Formula; Functional; Unrelaxed work of separation [J/m²]
ML ZrS3 contacted by HfN(100); ML-r²SCAN+rVV10; 3.63
ML GeSe contacted by HfSiS; ML-r²SCAN+rVV10; 0.36
monolayer MoSSe (S side down) on RhTe2; ML-r²SCAN+rVV10; 0.32
monolayer WSi2N4 on TiC(100); ML-r²SCAN+rVV10; 0.40
ML WSSe (Se side down) contacted by Nb2CS2; ML-r²SCAN+rVV10; 0.36
ML GeS contacted by ZrTe2; ML-r²SCAN+rVV10; 0.28
monolayer ZrSe2 on Bi(01-12); ML-r²SCAN+rVV10; 0.37
ML BiOI contacted by graphite; ML-r²SCAN+rVV10; 0.26
monolayer HfS2 on Zr(0001); ML-r²SCAN+rVV10; 2.89
ML arsenene contacted by Ru(10-10); ML-r²SCAN+rVV10; 3.56
ML PtTe2 contacted by In(001); ML-r²SCAN+rVV10; 0.52
ML ZrS2 contacted by HfSiS; ML-r²SCAN+rVV10; 0.27
ML MoS2 contacted by Ga(010); ML-r²SCAN+rVV10; 0.53
ML phosphorene contacted by CoSi2(110); ML-r²SCAN+rVV10; 1.93
ML MoTe2 contacted by Ta(111); ML-r²SCAN+rVV10; 1.62
monolayer MoSe2 on Pt(110); ML-r²SCAN+rVV10; 1.51
monolayer PbI2 on PtTe2; ML-r²SCAN+rVV10; 0.19
ML α-In2Se3 (octahedral In down) contacted by W(111); ML-r²SCAN+rVV10; 4.30
ML SnS contacted by 1T-TaSe2; ML-r²SCAN+rVV10; 0.36
ML α-In2Se3 (octahedral In down) contacted by Sc(0001); ML-r²SCAN+rVV10; 6.59
ML MoSe2 contacted by Td-WTe2; ML-r²SCAN+rVV10; 0.27
monolayer HfSe2 on TiN(100); ML-r²SCAN+rVV10; 0.90
monolayer SnSe2 on Tl(0001); ML-r²SCAN+rVV10; 0.75
ML TiS3 contacted by Mo(110); ML-r²SCAN+rVV10; 5.49